Approximate values from a learned model for materials that may not exist.

* Fe₃NiPd₄ [I4/mmm]: ML-r2SCAN plasmonic quality −ε1/ε2 at 633 nm 0.3
* CuI₃Li₂ [Cmc2₁], point defect Te(I): ML-r2SCAN+rVV10, against HSE06's band edges defect's deepest level, from the nearer band edge 1.5 eV